Surrogate-model predictions for known or invented materials:

Calculations on the La<sub>0.5</sub>Bi<sub>0.5</sub>Sc<sub>0.5</sub>Y<sub>0.5</sub>O<sub>3</sub>–KTa<sub>0.5</sub>Nb<sub>0.5</sub>O<sub>3</sub> heterointerface, (001) orientation, at the in-plane lattice constant of K<sub>0.5</sub>Ag<sub>0.5</sub>NbO<sub>3</sub> with an ML model of a dielectric-dependent hybrid+SOC (remark: this method failed a lab check) yield a hole barrier from the first layer into the second of 0.98 eV.
Calculations on B10H8Cl2N2SePb (C2) with ML-HSE yield a predicted band gap of 3.45 eV.
Calculations on Zn<sub>5</sub>SeS<sub>4</sub> (I-4) with ML-r2SCAN+rVV10 yield a mean electron effective mass of 0.187 electron masses.
Calculations on ScCrHgSe<sub>4</sub> (C2/m) with ML-HSE yield a predicted band gap of 1.07 eV.
With ML-r²SCAN, we obtain for neutral Vac<sub>Be</sub> in Be<sub>3</sub>AlN<sub>3</sub> (R-3) (Be-rich) a formation energy of 4.87 eV.
Calculations on KNaGa<sub>2</sub>Te<sub>4</sub> (C2/c) with ML-r2SCAN+rVV10 yield a mean electron effective mass of 0.43 electron masses.
Calculations on a-Ti<sub>0.8</sub>Ga<sub>0.2</sub>O<sub>1.9</sub> on a 1L WS<sub>2</sub> substrate with ML-r2SCAN with hybrid band edges (remark: a learned potential made the glass; this method failed a lab check) yield an electron barrier of 0.17 eV.
With ML-HSE, we obtain for InAl2SnSe6 (C2/c) a predicted band gap of 0.03 eV.
Calculations on FeNi<sub>2</sub>Pd<sub>6</sub>(10-10) (P-3) with ML-r²SCAN yield a surface energy of 1.77 J/m².
Calculations on the Al<sub>0.1875</sub>Ga<sub>0.8125</sub>Sb–Hg<sub>0.5</sub>Zn<sub>0.5</sub>Te heterointerface, (001) orientation, at the in-plane lattice constant of GaSb with ML-HSE06+SOC (remark: this method failed a lab check) yield a hole barrier from the first layer into the second of 0.21 eV.
With ML-r2SCAN+rVV10, we obtain for C2/m TaSb2(001) on Fm-3m KI(100) (remark: this method failed a lab check) a work of separation of 0.45 J/m².
Calculations on GaAs0.125P0.875/In0.6875Ga0.3125P on In0.375Al0.625P(001) with ML-HSE06+SOC (remark: this method failed a lab check) yield an electron barrier from the first layer into the second of -0.11 eV.